Estimates for ideal, clean interfaces

La(111)/MnP-type PtSi(111) by estimated r2SCAN+rVV10 (remark: this method has passed no lab check, and failed one on pairs that react) => work of separation 3.11 J/m²
Co(0001) on Mo-ended Mo3Si(001) (A15 structure) by estimated r2SCAN+rVV10 (remark: this method has passed no lab check, and failed one on pairs that react) => work of separation 3.86 J/m²
GdScO3(100) on a HgF2(110) substrate by estimated r2SCAN+rVV10 => work of separation 2.58 J/m²
hexagonal Co(0001) on a Na3OCl(110) substrate by estimated r2SCAN+rVV10 (remark: this method failed a lab check: work of separation) => work of separation 0.6 J/m²
NiAl(110)/GeO2(100) (rutile type) by estimated r2SCAN+rVV10 (remark: this method failed a lab check: a work of adhesion's change between two substrates) => work of separation 1.02 J/m²
Ir(001) on TiSi2(001) (C49 structure) by estimated r2SCAN+rVV10 (remark: this method has passed no lab check, and failed one on pairs that react) => work of separation 5.28 J/m²
Cu3Au(100) on a ZrTe(10-10) substrate by estimated r2SCAN+rVV10 => work of separation 1.42 J/m²
CrO2(110) on an Al(110) substrate by estimated r2SCAN+rVV10 => work of separation 3.21 J/m²
HoRh(100) on a Ca3Ti2O7(100) substrate by estimated r2SCAN+rVV10 (remark: this method failed a lab check: work of separation) => work of separation 1.66 J/m²
MnTiO3(10-14) on a cubic ZrO2(110) substrate by estimated r2SCAN+rVV10 => work of separation 1.68 J/m²
WC(10-10) on a TiC(100) substrate by estimated r2SCAN+rVV10 => work of separation 3.15 J/m²
Ca(111)/thortveitite-type Sc2Si2O7(110) by estimated r2SCAN+rVV10 (remark: this method failed a lab check: a work of adhesion's change between two substrates) => work of separation 1.13 J/m²
Ibam V6Si5(110) on P63/mmc Ti3Al(10-10) by estimated r2SCAN+rVV10 => work of separation 4.09 J/m²
P63/mmc Os(0001) on Pnma NdBO3(011) by estimated r2SCAN+rVV10 (remark: this method failed a lab check: work of separation) => work of separation 1.07 J/m²
Ag2SeO4(111) on a CrSBr(001) substrate by estimated r2SCAN+rVV10 => work of separation 0.3 J/m²
hexagonal ZnS(10-10) on a SrNb2O6(011) substrate by estimated r2SCAN+rVV10 => work of separation 0.78 J/m²
Pna21 ZnSiN2(010) on R-3m CaCN2(01-12) by estimated r2SCAN+rVV10 => work of separation 1.28 J/m²
HoTl(100) on a W5Si3(110) substrate by estimated r2SCAN+rVV10 => work of separation 3.55 J/m²
Co(0001)/antifluorite-type Na2O(111) by estimated r2SCAN+rVV10 (remark: this method failed a lab check: a work of adhesion's change between two substrates) => work of separation 0.63 J/m²
LaCd(110) on a TiO(20-1) substrate by estimated r2SCAN+rVV10 => work of separation 1.77 J/m²
Pm-3m TiRu(100) on Pnma Ir3Si4(100) by estimated r2SCAN+rVV10 => work of separation 5.22 J/m²
KSmS2(0001) on a ZnV2O6(201) substrate by estimated r2SCAN+rVV10 => work of separation 0.4 J/m²
Ru(0001) on a Sr(10-10) substrate by estimated r2SCAN+rVV10 => work of separation 2.47 J/m²
TiSi2(010) (Cmcm) on an AgScO2(01-12) substrate by estimated r2SCAN+rVV10 (remark: this method failed a lab check: work of separation) => work of separation 1.65 J/m²
ScPt3(111) on a VIr3(111) substrate by estimated r2SCAN+rVV10 => work of separation 5.18 J/m²
OsAl2(001) on an AlGaN2(010) [wurtzite (10-10)] substrate by estimated r2SCAN+rVV10 => work of separation 2.77 J/m²
CaMg2N2(0001) on a RuTe2(111) substrate by estimated r2SCAN+rVV10 => work of separation 0.95 J/m²
monoclinic BiVO4(010) on a CaO2(001) substrate by estimated r2SCAN+rVV10 => work of separation 0.55 J/m²
TiPtSn(110) on a Ba2HfS4(110) substrate by estimated r2SCAN+rVV10 => work of separation 1.47 J/m²
Al(111)/FeSi-type RhSi(001) by estimated r2SCAN+rVV10 (remark: this method has passed no lab check, and failed one on pairs that react) => work of separation 2.55 J/m²
Pt(111) on a RbAu(100) substrate by estimated r2SCAN+rVV10 (remark: this method failed a lab check: work of separation) => work of separation 1.65 J/m²
Zr3Al3C5(0001) on a MgAg(110) substrate by estimated r2SCAN+rVV10 => work of separation 2.08 J/m²